Estimates from a network trained on simulations for materials that may not exist (not first-principles results)

crystal	space group	functional	shear modulus [GPa]
Ho6RhSi2	P-62m	ML-r2SCAN+rVV10	36.1
Hf4Zr3V2B18	P-6, hexagonal	ML-r2SCAN	236